# Properties predicted by machine learning (not simulated directly)

amorphous SiO2/HfO2 with an oxide layer of 75% Sr and 25% Ta by ML-r2SCAN (remark: a learned potential made the glass; this method failed a lab check; the HfO2 is largely crystalline) → V_t shift -0.93 V
(V,Yb)O_x-inserted amorphous SiO2/HfO2 (inserted cations: 50% V, 50% Yb) by ML-r2SCAN (remark: a learned potential made the glass; this method failed a lab check; the HfO2 is largely crystalline) → V_t shift -0.12 V
amorphous SiO2/HfO2 with an oxide layer of Po, at 10.9×10¹⁴ cations/cm² by ML-r2SCAN (remark: a learned potential made the glass; this method failed a lab check; the HfO2 is largely crystalline) → V_t shift -0.84 V
amorphous SiO2/HfO2 with an oxide layer of 75% Th and 25% Eu by ML-r2SCAN (remark: a learned potential made the glass; this method failed a lab check; the HfO2 is largely crystalline) → V_t shift -0.40 V
amorphous SiO2/HfO2 with an oxide layer of 75% Lu and 25% Sr by ML-r2SCAN (remark: a learned potential made the glass; this method failed a lab check; the HfO2 is largely crystalline) → V_t shift -0.50 V
(P,W)O_x-inserted amorphous SiO2/HfO2 (inserted cations: 50% P, 50% W) by ML-r2SCAN (remark: a learned potential made the glass; this method failed a lab check; the HfO2 is largely crystalline) → V_t shift -0.35 V
(Al,Ra)O_x-inserted amorphous SiO2/HfO2 (inserted cations: 50% Al, 50% Ra) by ML-r2SCAN (remark: a learned potential made the glass; this method failed a lab check; the HfO2 is largely crystalline) → V_t shift -0.61 V
(Gd,La)O_x-inserted amorphous SiO2/HfO2 (inserted cations: 75% Gd, 25% La) by ML-r2SCAN (remark: a learned potential made the glass; this method failed a lab check; the HfO2 is largely crystalline) → V_t shift -0.51 V
(Th,Zr)O_x-inserted amorphous SiO2/HfO2 (inserted cations: 75% Th, 25% Zr) by ML-r2SCAN (remark: a learned potential made the glass; this method failed a lab check; the HfO2 is largely crystalline) → V_t shift -0.33 V
amorphous SiO2/HfO2 with an oxide layer of 50% Ba and 50% Zr by ML-r2SCAN (remark: a learned potential made the glass; this method failed a lab check; the HfO2 is largely crystalline) → V_t shift -0.86 V
(Dy,Ra)O_x-inserted amorphous SiO2/HfO2 (inserted cations: 50% Dy, 50% Ra) by ML-r2SCAN (remark: a learned potential made the glass; this method failed a lab check; the HfO2 is largely crystalline) → V_t shift -0.77 V
(Al,U)O_x-inserted amorphous SiO2/HfO2 (inserted cations: 75% Al, 25% U) by ML-r2SCAN (remark: a learned potential made the glass; this method failed a lab check; the HfO2 is largely crystalline) → V_t shift 0.09 V
(Al,La)O_x-inserted amorphous SiO2/HfO2 (inserted cations: 50% Al, 50% La) by ML-r2SCAN (remark: a learned potential made the glass; this method failed a lab check; the HfO2 is largely crystalline) → V_t shift -0.35 V
(Be,Tm)O_x-inserted amorphous SiO2/HfO2 (inserted cations: 50% Be, 50% Tm) by ML-r2SCAN (remark: a learned potential made the glass; this method failed a lab check; the HfO2 is largely crystalline) → V_t shift -0.13 V
(Tb,In)O_x-inserted amorphous SiO2/HfO2 (inserted cations: 75% Tb, 25% In) by ML-r2SCAN (remark: a learned potential made the glass; this method failed a lab check; the HfO2 is largely crystalline) → V_t shift -0.34 V
(Ba,Al)O_x-inserted amorphous SiO2/HfO2 (inserted cations: 75% Ba, 25% Al) by ML-r2SCAN (remark: a learned potential made the glass; this method failed a lab check; the HfO2 is largely crystalline) → V_t shift -1.08 V
(Tb,Tm)O_x-inserted amorphous SiO2/HfO2 (inserted cations: 50% Tb, 50% Tm) by ML-r2SCAN (remark: a learned potential made the glass; this method failed a lab check; the HfO2 is largely crystalline) → V_t shift -0.33 V
(B,Ge)O_x-inserted amorphous SiO2/HfO2 (inserted cations: 75% B, 25% Ge) by ML-r2SCAN (remark: a learned potential made the glass; this method failed a lab check; the HfO2 is largely crystalline) → V_t shift -0.15 V
amorphous SiO2/HfO2 with an oxide layer of 75% Ti and 25% Al by ML-r2SCAN (remark: a learned potential made the glass; this method failed a lab check; the HfO2 is largely crystalline) → V_t shift 0.01 V
(Ac,W)O_x-inserted amorphous SiO2/HfO2 (inserted cations: 75% Ac, 25% W) by ML-r2SCAN (remark: a learned potential made the glass; this method failed a lab check; the HfO2 is largely crystalline) → V_t shift -0.51 V
(Sn,Mg)O_x-inserted amorphous SiO2/HfO2 (inserted cations: 75% Sn, 25% Mg) by ML-r2SCAN (remark: a learned potential made the glass; this method failed a lab check; the HfO2 is largely crystalline) → V_t shift -0.10 V
(La,Yb)O_x-inserted amorphous SiO2/HfO2 (inserted cations: 50% La, 50% Yb) by ML-r2SCAN (remark: a learned potential made the glass; this method failed a lab check; the HfO2 is largely crystalline) → V_t shift -0.47 V
(Ta,B)O_x-inserted amorphous SiO2/HfO2 (inserted cations: 75% Ta, 25% B) by ML-r2SCAN (remark: a learned potential made the glass; this method failed a lab check; the HfO2 is largely crystalline) → V_t shift -0.21 V
(Ac,Pm)O_x-inserted amorphous SiO2/HfO2 (inserted cations: 75% Ac, 25% Pm) by ML-r2SCAN (remark: a learned potential made the glass; this method failed a lab check; the HfO2 is largely crystalline) → V_t shift -0.59 V
a-SiO2/a-HfO2 heterostructure with a ternary oxide interlayer of 50 cation% Ba and 50 cation% Sc at a cation sheet density of 3.6×10¹⁴ cm⁻² by ML-r2SCAN (remark: a learned potential made the glass; this method failed a lab check; the HfO2 is largely crystalline) → V_t shift -0.87 V
amorphous SiO2/HfO2 with an oxide layer of 50% Po and 50% Lu by ML-r2SCAN (remark: a learned potential made the glass; this method failed a lab check; the HfO2 is largely crystalline) → V_t shift -0.71 V
(C,Ta)O_x-inserted amorphous SiO2/HfO2 (inserted cations: 50% C, 50% Ta) by ML-r2SCAN (remark: a learned potential made the glass; this method failed a lab check; the HfO2 is largely crystalline) → V_t shift -0.41 V
(V,Nb)O_x-inserted amorphous SiO2/HfO2 (inserted cations: 75% V, 25% Nb) by ML-r2SCAN (remark: a learned potential made the glass; this method failed a lab check; the HfO2 is largely crystalline) → V_t shift -0.24 V
(In,Sc)O_x-inserted amorphous SiO2/HfO2 (inserted cations: 50% In, 50% Sc) by ML-r2SCAN (remark: a learned potential made the glass; this method failed a lab check; the HfO2 is largely crystalline) → V_t shift -0.12 V
amorphous SiO2/HfO2 with an oxide layer of 50% Ac and 50% Ce by ML-r2SCAN (remark: a learned potential made the glass; this method failed a lab check; the HfO2 is largely crystalline) → V_t shift -0.54 V
amorphous SiO2/HfO2 with an oxide layer of 75% Ta and 25% La by ML-r2SCAN (remark: a learned potential made the glass; this method failed a lab check; the HfO2 is largely crystalline) → V_t shift -0.26 V
(Rb,Sn)O_x-inserted amorphous SiO2/HfO2 (inserted cations: 75% Rb, 25% Sn) by ML-r2SCAN (remark: a learned potential made the glass; this method failed a lab check; the HfO2 is largely crystalline) → V_t shift -1.62 V